Estimates for ideal, clean interfaces

ML-predicted r²SCAN+rVV10 run on film of tetragonal CoGa3(001) on cubic Pd(100) finished: W_sep = 4.5 J/m²
ML-predicted r²SCAN+rVV10 run on P213 RhSi(110) on I-42d CuInS2(110) (remark: this method failed a lab check: work of separation) finished: W_sep = 1.2 J/m²
ML-predicted r²SCAN+rVV10 run on film of orthorhombic Ta5B6(010) on hexagonal WS2(0001) (remark: this method failed a lab check: work of separation) finished: W_sep = 0.4 J/m²
ML-predicted r²SCAN+rVV10 run on Zn(0001) bonded to V-terminated VB2(0001) (remark: this method has passed no lab check, and failed one on pairs that react) finished: W_sep = 3.5 J/m²
ML-predicted r²SCAN+rVV10 run on film of cubic Mo(110) on cubic ZrC(100) finished: W_sep = 3.5 J/m²
ML-predicted r²SCAN+rVV10 run on Tl(0001) bonded to NiSi(111) (remark: this method has passed no lab check, and failed one on pairs that react) finished: W_sep = 1.5 J/m²
ML-predicted r²SCAN+rVV10 run on film of tetragonal Y2BiO2(103) on cubic HfC(100) finished: W_sep = 1.5 J/m²
ML-predicted r²SCAN+rVV10 run on P63/mmc CuS(0001) on Pm-3m YPd3(111) finished: W_sep = 2.1 J/m²
ML-predicted r²SCAN+rVV10 run on film of tetragonal TiGa3(001) on cubic Fe4N(110) finished: W_sep = 3.3 J/m²
ML-predicted r²SCAN+rVV10 run on film of rhombohedral LiPb(01-12) on hexagonal Ti2AlC(0001) finished: W_sep = 2.5 J/m²
ML-predicted r²SCAN+rVV10 run on film of rhombohedral PtCoO2(11-20) on orthorhombic BaPd(010) finished: W_sep = 2.2 J/m²
ML-predicted r²SCAN+rVV10 run on film of orthorhombic SrCaSi(001) on trigonal AgScSe2(10-14) finished: W_sep = 1.5 J/m²
ML-predicted r²SCAN+rVV10 run on P-3m1 Nd2O3(0001) on Pnma Ca3SiO(110) finished: W_sep = 1 J/m²
ML-predicted r²SCAN+rVV10 run on film of hexagonal Nb2GaC(0001) on rhombohedral MgPSe3(0001) (remark: this method failed a lab check: work of separation) finished: W_sep = 3.5 J/m²
ML-predicted r²SCAN+rVV10 run on film of trigonal Sc2C(0001) on tetragonal TbPO4(110) (remark: this method failed a lab check: work of separation) finished: W_sep = 2 J/m²
ML-predicted r²SCAN+rVV10 run on RuAl(110) bonded to VN(110) (remark: this method has passed no lab check, and failed one on pairs that react) finished: W_sep = 3.7 J/m²